Read every value below as a machine-learned estimate of what the stated method would give, not as a calculation or measurement. Some random noise has been added.

This section concerns Ru at an interstitial site at the interface of Mo₃Ge on Ge(110) (remark: an idealized interface), whose minimum segregation energy (interface minus semiconductor interior, at the most favourable site) in ML-predicted DFT (r2SCAN) is -2.09 eV.
ML-predicted DFT (r2SCAN) predicts the segregation energy per dopant atom for Be at a site normally held by Si in the interfacial region of K/Si(111) (remark: an idealized interface) to be about -1.21 eV.
Next is a film of Pd(001) on Si₃N₄(0001) (β-silicon nitride type) with C at a coverage of 0.70 ML at the interface (remark: this method failed its lab check), where ML-predicted r²SCAN+rVV10 puts the work of separation after relaxation at about 2.0 J m-2.
We consider Pd(001) on rutile-structured RuO₂(110) with Cl at a coverage of 0.92 ML between them (remark: this method has passed no lab check, and failed one on pairs that react), for which the ML-predicted r²SCAN+rVV10 interfacial work of separation (both surfaces relaxed, impurity retained by the one that binds it more strongly) is 1.2 J m-2.
System: the Cu(111)/TiO₂(110) (rutile type) interface with Ti at a dose of 3.9e14 cm^-2 (remark: not checked against measurements); functional: ML-predicted DFT (r2SCAN); interfacial work of separation: about 1.0 J m-2.
